- CaLa2Cu2 in P4/mbm: ML-r²SCAN bulk modulus 42.4 GPa
- AuTa3Nb4 in P4/mmm: ML-r²SCAN bulk modulus 195 GPa
- Na$_2$NiH$_4$ in I4/mmm, No. 139: ML-r²SCAN bulk modulus 34.3 GPa
- Ti2Cu5As4Ir2 in R-3m: ML-r²SCAN bulk modulus 149 GPa
- Li$_{13}$ScHf$_5$N$_{12}$ in P31m, No. 157: ML-r2SCAN+rVV10 bulk modulus 145 GPa
- AuSn$_4$ in P3$_1$21, No. 152: ML-r²SCAN bulk modulus 58 GPa
- Gd$_8$LuSc$_7$SbAsSe$_{12}$S$_8$Br$_2$ in P1, No. 1: ML-r²SCAN bulk modulus 55 GPa
- Be$_2$TiN$_2$ in P-3m1, No. 164: ML-r²SCAN bulk modulus 249 GPa